ML-DFT-r2SCAN gives ZrCoPtGe2 (Pmmn) (remark: probably metallic, and in good metals electrons carry most of the heat) a minimum lattice thermal conductivity κ_min of 0.89 W/(m K).
ML-DFT-r2SCAN predicts that Ag5Fe (Cmmm) (remark: probably metallic, and in good metals electrons carry most of the heat) has a minimum lattice thermal conductivity κ_min of 0.634 W/(m K).
ML-DFT-r2SCAN predicts that ordered Zr0.8Hf0.2Nb (P4/nmm) (remark: probably metallic, and in good metals electrons carry most of the heat) has a minimum lattice thermal conductivity κ_min of 0.606 W/(m K).
ML-DFT-r2SCAN gives Rh8NiMg7Er8 (F-43m) (remark: probably metallic, and in good metals electrons carry most of the heat) a minimum lattice thermal conductivity κ_min of 0.606 W/(m K).
ML-DFT-r2SCAN predicts that Ga3IrRhPdTi3 (P-6) (remark: probably metallic, and in good metals electrons carry most of the heat) has a minimum lattice thermal conductivity κ_min of 1.04 W/(m K).
ML-DFT-r2SCAN predicts that Ru2Al2Nb11 (Pm) (remark: probably metallic, and in good metals electrons carry most of the heat) has a minimum lattice thermal conductivity κ_min of 0.97 W/(m K).
ML-r2SCAN+rVV10 gives K4CdP4S12 (C2/c) a minimum lattice thermal conductivity κ_min of 0.483 W/(m K).
ML-DFT-r2SCAN gives Sn10Y11 (I4/mmm) (remark: probably metallic, and in good metals electrons carry most of the heat) a minimum lattice thermal conductivity κ_min of 0.570 W/(m K).
ML-DFT-r2SCAN gives SnAu4Sb3 (Imm2) (remark: probably metallic, and in good metals electrons carry most of the heat) a minimum lattice thermal conductivity κ_min of 0.385 W/(m K).
ML-DFT-r2SCAN predicts that TaNb2Re3 (Cmmm) (remark: probably metallic, and in good metals electrons carry most of the heat) has a minimum lattice thermal conductivity κ_min of 1.00 W/(m K).
ML-DFT-r2SCAN gives Ta4SiSe8 (F-43m) (remark: probably metallic, and in good metals electrons carry most of the heat) a minimum lattice thermal conductivity κ_min of 0.585 W/(m K).
ML-r2SCAN+rVV10 predicts that Al5Se8 (P-4) (remark: probably metallic, and in good metals electrons carry most of the heat) has a minimum lattice thermal conductivity κ_min of 0.499 W/(m K).
ML-DFT-r2SCAN gives Sn4Ni3Cu4La6Ge4 (P1) (remark: probably metallic, and in good metals electrons carry most of the heat) a minimum lattice thermal conductivity κ_min of 0.627 W/(m K).
ML-r2SCAN+rVV10 predicts that In2GeTe6 (C2/c) has a minimum lattice thermal conductivity κ_min of 0.258 W/(m K).
ML-DFT-r2SCAN gives Au2GaAlS4 (I-4) a minimum lattice thermal conductivity κ_min of 0.597 W/(m K).
ML-r2SCAN+rVV10 gives C18H21O6P (P1) a minimum lattice thermal conductivity κ_min of 0.95 W/(m K).
ML-r2SCAN+rVV10 predicts that Y2AsS (R-3m) (remark: probably metallic, and in good metals electrons carry most of the heat) has a minimum lattice thermal conductivity κ_min of 0.86 W/(m K).
ML-r2SCAN+U gives Cr2Ti3Mg3CaP3O20 (P-1) a minimum lattice thermal conductivity κ_min of 1.78 W/(m K).
ML-DFT-r2SCAN gives Hf2InS4 (Cmcm) (remark: probably metallic, and in good metals electrons carry most of the heat) a minimum lattice thermal conductivity κ_min of 0.573 W/(m K).
ML-DFT-r2SCAN predicts that Ga6Mn6Sc (P6/mmm) (remark: probably metallic, and in good metals electrons carry most of the heat) has a minimum lattice thermal conductivity κ_min of 1.07 W/(m K).
ML-DFT-r2SCAN predicts that Sc5SiSb5 (C2/m) (remark: probably metallic, and in good metals electrons carry most of the heat) has a minimum lattice thermal conductivity κ_min of 0.665 W/(m K).
ML-DFT-r2SCAN gives In4Ir3Rh (I4/mmm) (remark: probably metallic, and in good metals electrons carry most of the heat) a minimum lattice thermal conductivity κ_min of 0.744 W/(m K).
ML-DFT-r2SCAN gives Ir3Co10Fe5Ti12 (R-3m) (remark: probably metallic, and in good metals electrons carry most of the heat) a minimum lattice thermal conductivity κ_min of 1.26 W/(m K).
ML-DFT-r2SCAN gives silicon diphosphide (Pa-3) (remark: probably metallic, and in good metals electrons carry most of the heat) a minimum lattice thermal conductivity κ_min of 1.68 W/(m K).
ML-DFT-r2SCAN predicts that Ca3Ga2Ag4Au (R3m) (remark: probably metallic, and in good metals electrons carry most of the heat) has a minimum lattice thermal conductivity κ_min of 0.481 W/(m K).
ML-DFT-r2SCAN gives Au3Rh2PdZn4Mg2 (Fm-3m) (remark: probably metallic, and in good metals electrons carry most of the heat) a minimum lattice thermal conductivity κ_min of 0.746 W/(m K).
ML-r2SCAN+rVV10 gives TcSbO2F8 (P21/c) a minimum lattice thermal conductivity κ_min of 0.597 W/(m K).
ML-DFT-r2SCAN predicts that Zn11CuCa (C2/m) (remark: probably metallic, and in good metals electrons carry most of the heat) has a minimum lattice thermal conductivity κ_min of 0.87 W/(m K).
ML-DFT-r2SCAN predicts that BaLa8 (I4/mmm) (remark: probably metallic, and in good metals electrons carry most of the heat) has a minimum lattice thermal conductivity κ_min of 0.255 W/(m K).
ML-r2SCAN+U predicts that Ta2TiO7 (Cmcm) has a minimum lattice thermal conductivity κ_min of 1.32 W/(m K).
ML-DFT-r2SCAN predicts that CuRhPdHf (I-4m2) (remark: probably metallic, and in good metals electrons carry most of the heat) has a minimum lattice thermal conductivity κ_min of 0.88 W/(m K).
ML-DFT-r2SCAN gives WPb2Rh7Ir8 (Cm) (remark: probably metallic, and in good metals electrons carry most of the heat) a minimum lattice thermal conductivity κ_min of 0.83 W/(m K).